Surrogate-model predictions

- 4H-carborundum (space group P6$_{3}$mc), carbon-lutetium pair (CSi–LuSi): ML-predicted hybrid DFT (HSE06) binding energy E$_{b}$ for C$_{Si}$ (q = 0) + Lu$_{Si}$ (q = +1) → (C$_{Si}$-Lu$_{Si}$) (q = +1) (> 0 is attractive) 1.06 eV
- β-gallium sesquioxide, chlorine-iodine pair (ClO–IO): ML-hybrid DFT (HSE06) binding energy E$_{b}$ for neutral defects (> 0 is attractive) -0.2 eV